Crystal	Space group	Theory	Compression modulus [GPa]
Y2AuAl2	P4/mbm	ML-r2SCAN meta-GGA	82